Estimates, from a fitted model

For each compound: ML-estimated thermal conductivity κ [W/(m K)]; ML-estimated bulk modulus B [GPa]; ML-estimated Debye temperature [kelvins]; ML-estimated enthalpy of formation [eV/atom]; ML-estimated volume per atom [Å³]
La₀.₇Ga₀.₃AsO₃ is 1.7 85 349 -2.4 14.7
CsH₂C₂SO₄F₃ is 0.9 12.1 187 -1.5 14.8
Li₀.₉₇Ag₀.₀₃F (lithium silver fluoride) is 6.4 64 650 -3.1 8.5
Zr₂Y₂O₇ (zirconium yttrium oxide) is 2.2 167 582 -3.8 13.1
RbSe (rubidium selenide) is 0.8 16.3 150 -1.1 40
Ni₂O₃ (nickel oxide) is 9 177 526 -1.0 9.3
Mg₃Co₂Si₃O₁₂ is 4.4 171 739 -2.7 9.6
CdFe₂Se₄ (cadmium iron selenide) is 2.8 35.7 193 -0.45 23
HfNiSb (hafnium nickel antimonide) is 11 131 284 -0.67 17.4
K₄Sn₂Si₃O₁₂ is 3.2 80 485 -2.6 13.8
Tl₀.₀₁₂InCu₀.₅₅Ag₀.₃₈₈Te₂ is 1.6 38.9 177 -0.31 31
Gd₃Sc₅O₁₂ (gadolinium scandium oxide) is 3.6 167 538 -3.9 12.6
TmPdAs (thulium palladium arsenide) is 2.3 117 258 -1.2 18.8
NiSnTe₃ (nickel tin telluride) is 2.0 35.3 170 -0.23 27
Mn₂TiS₆ (manganese titanium sulfide) (C2/m, no. 12) is 4.0 47.4 327 -1.0 18.6
ZrGa₀.₄₈Zn₂.₅₂ intermetallic (Pm3̄m, no. 221) is 27 101 362 -0.45 16.6